Estimated by a model fitted to DFT

film of Au(111) [Fm-3m] on Nb3Ge(110) [Pm-3n] / estimated r2SCAN+rVV10 / work of separation 3.9 J/m²
Pm-3n W(110) on I4/mmm TiGa3(112) / estimated r2SCAN+rVV10 / work of separation 4.1 J/m²
film of TiN(100) [Fm-3m] on Cr3Si(100) [Pm-3n] / estimated r2SCAN+rVV10 / work of separation 2.6 J/m²
Zr(0001) on LiGaO2(100) (β-NaFeO2 structure) / estimated r2SCAN+rVV10 (remark: this method failed a lab check: a work of adhesion's change between two substrates) / work of separation 2.8 J/m²